ML estimates for real and hypothetical materials

With ML-r2SCAN+rVV10 with HSE06 band edges, we obtain for a β-Co(111) contact on orthorhombic Tl2BeF4(001) (remark: this method failed a lab check) an n-SBH of 2.12 eV. Calculations on Pnma PtSi(101) on P63mc AlN(11-20), fit 3 with ML-r2SCAN+rVV10 with HSE06 band edges (remark: this method failed a lab check) yield an n-SBH of 2.96 eV. Calculations on a NiAs-type RhTe(10-11) contact on orthorhombic AlTaO4(010) with ML-r2SCAN+rVV10 with HSE06 band edges (remark: this method failed a lab check) yield an n-SBH of 2.00 eV. Calculations on Fm-3m NbN(100) on Ia-3 Sc2O3(110) with ML-r2SCAN+rVV10 with HSE06 band edges (remark: this method failed a lab check) yield an n-SBH of 1.45 eV. With ML-r2SCAN+rVV10 with HSE06 band edges, we obtain for a TiSi2(001) [Fddd] contact on ZnFe2Te4(100) [I-4] (remark: this method failed a lab check) an n-SBH of 0.73 eV. Calculations on Fm-3m Cu(111) on P21/c TaON(11-1) with ML-r2SCAN+rVV10 with HSE06 band edges (remark: this method failed a lab check) yield an n-SBH of 0.45 eV. Calculations on a tetragonal Sn(101) contact on α-CaF2(111) with ML-r2SCAN+rVV10 with HSE06 band edges (remark: this method failed a lab check) yield an n-SBH of 3.76 eV. With ML-r2SCAN+rVV10 with HSE06 band edges, we obtain for R-3m Ti5Al2C3(0001) on C2/c Nb2O5(100) (remark: this method failed a lab check) an n-SBH of 0.36 eV. With ML-r2SCAN+rVV10 with HSE06 band edges, we obtain for a hexagonal Nb2GaC(0001) contact on orthorhombic Si2N2O(010) (remark: this method failed a lab check) an n-SBH of 3.53 eV. Calculations on a tetragonal TaRu(101) contact on tetragonal AgLaOS(001) with ML-r2SCAN+rVV10 with HSE06 band edges (remark: this method failed a lab check) yield an n-SBH of 0.81 eV. Calculations on a fluorite-type PtIn2(111) contact on cubic MgS(100) with ML-r2SCAN+rVV10 with HSE06 band edges (remark: this method failed a lab check) yield an n-SBH of 1.58 eV. With ML-r2SCAN+rVV10 with HSE06 band edges, we obtain for an orthorhombic Ru4Si3(001) contact on monoclinic B4C(010) (remark: this method failed a lab check) an n-SBH of 2.37 eV. Calculations on an orthorhombic ScGe2(010) contact on tetragonal ZnSnP2(101) with ML-r2SCAN+rVV10 with HSE06 band edges (remark: this method failed a lab check) yield an n-SBH of 0.91 eV. With ML-r2SCAN+rVV10 with HSE06 band edges, we obtain for a hexagonal Nb4AlC3(0001) contact on tetragonal AgGaSe2(103), fit 2 (remark: this method failed a lab check) an n-SBH of 0.28 eV. Calculations on P-31c Ti3O(10-11) on R-3 TiNb3O6(10-11) with ML-r2SCAN+rVV10 with HSE06 band edges (remark: this method failed a lab check) yield an n-SBH of 0.43 eV. Calculations on a face-centered cubic Pb(111) contact on orthorhombic SrCO3(001), fit 3 with ML-r2SCAN+rVV10 with HSE06 band edges (remark: this method failed a lab check) yield an n-SBH of 3.06 eV. With ML-r2SCAN+rVV10 with HSE06 band edges, we obtain for a tetragonal MnPd(101) contact on trigonal CaCd2P2(0001) (remark: this method failed a lab check) an n-SBH of 0.82 eV. Calculations on a TiSi2(010) [Fddd] contact on rhombohedral B6As(0001) with ML-r2SCAN+rVV10 with HSE06 band edges (remark: this method failed a lab check) yield an n-SBH of 1.20 eV. Calculations on a tetragonal MoO2(100) contact on antifluorite K2S(111) with ML-r2SCAN+rVV10 with HSE06 band edges (remark: this method failed a lab check) yield an n-SBH of 2.87 eV. Calculations on a trigonal Sb2Te(0001) contact on orthorhombic GeAsSe(001) with ML-r2SCAN+rVV10 with HSE06 band edges (remark: this method failed a lab check) yield an n-SBH of 0.69 eV. Calculations on P63/mmc Hf(0001) on C2/c ZrMo2O8(001) with ML-r2SCAN+rVV10 with HSE06 band edges (remark: this method failed a lab check) yield an n-SBH of 0.34 eV. With ML-r2SCAN+rVV10 with HSE06 band edges, we obtain for a body-centered cubic Nb(110) contact on tetragonal MgAs4(103) (remark: this method failed a lab check) an n-SBH of 0.72 eV. Calculations on a tetragonal Ti5Se4(100) contact on α-Bi2Ti4O11(100) with ML-r2SCAN+rVV10 with HSE06 band edges (remark: this method failed a lab check) yield an n-SBH of 0.44 eV. With ML-r2SCAN+rVV10 with HSE06 band edges, we obtain for Fd-3m LaRh2(111) on Pnma Sb2S3(100) (remark: this method failed a lab check) an n-SBH of 0.60 eV.